## tetragonal Bi2ZnO4 (I4/mmm, #139), (110) face
ML-r²SCAN results
ionization energy: 5.21 eV